Learned estimates of DFT results for known or invented materials.

ML-r²SCAN+rVV10 predicts that TlMgSbI6 (P312, No. 149) has a cohesive energy with SOC of 2.2 eV per atom.
ML-r²SCAN+rVV10 gives Gd3Y13MgSiO26 (P1, No. 1) an energy offset of the second conduction band from the first of 0.2 eV.